ScNiGa2 on Si(001)
functional: ML-DFT (r2SCAN)
γ_int: 0.73 J m-2

interface between NbO and Si(100), with Ge segregation
functional: ML-DFT (r2SCAN)
γ_int: -0.04 J m-2

TaSn2 on ZnS(001)
functional: ML-DFT (r2SCAN)
γ_int: 0.79 J m-2

interface between HfRh3 and GaP(110)
functional: ML-DFT (r2SCAN)
γ_int: 0.03 J m-2

interface between RhGe and InGaP2(110)
functional: ML-DFT (r2SCAN)
γ_int: 0.76 J m-2

Ti2AlN on AlP(001)
functional: ML-DFT (r2SCAN)
γ_int: -0.08 J m-2

interface between Ti2AlC and AlN(10-10)
functional: ML-DFT (r2SCAN)
γ_int: 0.85 J m-2

interface between Hf5Sn3 and AlGaN2(10-10)
functional: ML-DFT (r2SCAN)
γ_int: 0.19 J m-2

Zr5Si3 on CdS(0001)
functional: ML-DFT (r2SCAN)
γ_int: -0.82 J m-2

interface between Ta2Ni and InAlAs2(110)
functional: ML-DFT (r2SCAN)
γ_int: 0.92 J m-2

AuCu on Si(110)
functional: ML-DFT (r2SCAN)
γ_int: 0.67 J m-2

WN on α-Ga2O3(0001)
functional: ML-DFT (r2SCAN)
γ_int: -1.16 J m-2

interface between Ca3Au and ZnTe(001)
functional: ML-DFT (r2SCAN)
γ_int: -2.20 J m-2

interface between ScP and O-terminated diamond(100)
functional: ML-DFT (r2SCAN)
γ_int: -3.79 J m-2

interface between YIr2 and In2AsP(001)
functional: ML-DFT (r2SCAN)
γ_int: 0.24 J m-2

interface between TiAl and InAlP2(001)
functional: ML-DFT (r2SCAN)
γ_int: 0.06 J m-2

Pd3N on InAlAs2(110)
functional: ML-DFT (r2SCAN)
γ_int: -0.46 J m-2

ZrGe on β-Ga2O3(100)
functional: ML-DFT (r2SCAN)
γ_int: -2.39 J m-2

Nb3Os on GaSb(001)
functional: ML-DFT (r2SCAN)
γ_int: 0.85 J m-2

interface between PtSn and Ga2AsSb(110)
functional: ML-DFT (r2SCAN)
γ_int: 0.52 J m-2

ZrB12 on α-Ga2O3(0001)
functional: ML-DFT (r2SCAN)
γ_int: -0.82 J m-2

HfPd3 on InAlAs2(001)
functional: ML-DFT (r2SCAN)
γ_int: 1.11 J m-2

interface between YPd3 and ZnTe(110)
functional: ML-DFT (r2SCAN)
γ_int: 0.23 J m-2

La5Si3 on AlGaN2(10-10)
functional: ML-DFT (r2SCAN)
γ_int: 0.16 J m-2

interface between Pd and SiGe(100)
functional: ML-DFT (r2SCAN)
γ_int: -3.52 J m-2

interface between Ni2Si and 6H-SiC(000-1)
functional: ML-DFT (r2SCAN)
γ_int: 1.91 J m-2

interface between RuB2 and BAs(001)
functional: ML-DFT (r2SCAN)
γ_int: 1.66 J m-2

interface between Ta2Co and Ge(111)
functional: ML-DFT (r2SCAN)
γ_int: 0.67 J m-2

interface between V4As3 and Si(111), with In segregation
functional: ML-DFT (r2SCAN)
γ_int: 1.09 J m-2

interface between YSi and InAs(100)
functional: ML-DFT (r2SCAN)
γ_int: -0.47 J m-2

interface between HfGa3 and AlGaN2(10-10)
functional: ML-DFT (r2SCAN)
γ_int: 1.09 J m-2

NiSb2 on 4H-SiC(000-1)
functional: ML-DFT (r2SCAN)
γ_int: 1.55 J m-2